We used a machine-learned model to estimate what the named method would give for every value below; these are not calculations or measurements. Some random noise has been added.

This section concerns RuAl(110) on tungsten carbide-type MoC(10-10) with 9.5 atoms/nm² of F trapped beneath the film (remark: not checked against measurements), whose film-substrate work of separation (including relaxation, with the impurity remaining on the surface where it is more stable) in estimated r2SCAN is 0.0 J/m².
Checked the estimated r2SCAN+rVV10 relaxed work of adhesion for the NiAl(110)-on-YF3(010) (β-YF3 structure) interface carrying Zr at 12.0 atoms per nm² (remark: this method failed a lab check: a work of adhesion's change between two substrates) and got 1.06 J/m².
Estimated r2SCAN relaxed work of separation for an overlayer of Pt(111) on RuO2(110) (rutile structure) with F at a dose of 1.1e15 cm^-2 at the buried interface (remark: not checked against measurements): 1.1 J/m2.
Question: For the Ag(111)/VSi2(11-21) (C40 structure) interface after the addition of an amount of Cl equivalent to 0.43 ML (remark: this method has passed no lab check, and failed one on pairs that react), what is the relaxed adhesion energy (work per area to split the interface, minimized over which surface keeps the impurity) in estimated r2SCAN+rVV10? Answer: 0.8 J/m2.
When Pd(001)/Sr-ended SrSnO3(010) (orthorhombic perovskite structure) with 3.1 atoms/nm² of N between film and substrate (remark: not checked against measurements) is treated with estimated r2SCAN, the work of separation is about 0.4 J/m².
Density functional theory with estimated r2SCAN+rVV10 puts the relaxed work of separation (cost per unit area of detaching the film, with the impurity on the more favourable face) for Na(110) on TaN-ended TaN(0001) (ε-TaN structure) with a sheet density of 7.5e14 S atoms per cm² trapped beneath the film (remark: this method has passed no lab check, and failed one on pairs that react) at 2.15 J/m².
We report the estimated r2SCAN impurity-modified work of separation for Be(0001)/MgF2(101) (rutile structure) with a sheet density of 9.8e14 Al atoms per cm² between film and substrate (remark: not checked against measurements) as 0.21 J/m².
If estimated r2SCAN is used for a film of Sr(111) on CuAl2-type W2B(101) with 11.5 atoms/nm² of O at the interface (remark: not checked against measurements), the resulting relaxed interfacial work of separation is 2.2 J/m².
The estimated r2SCAN+rVV10 data give the relaxed film-substrate work of separation for the interface between In(101) and Mo-ended cubic perovskite-type SrMoO3(001) containing Cr impurities at 5.1e14 cm⁻² (remark: this method has passed no lab check, and failed one on pairs that react) as about 1.8 J/m².
If you need the relaxed interfacial work of separation for MnP-type PtSi(111) covered first with N at 0.86 monolayer coverage and then with Bi(0001) (remark: this method has passed no lab check, and failed one on pairs that react), estimated r2SCAN+rVV10 gives 0.7 J/m2.
For reference, the estimated r2SCAN+rVV10 relaxed work of adhesion for a film of Ag(111) on TaN(001) (rock salt structure) with 8.5e14 Cr atoms per square centimetre at the interface (remark: this method has passed no lab check, and failed one on pairs that react) is 3.4 J/m2.
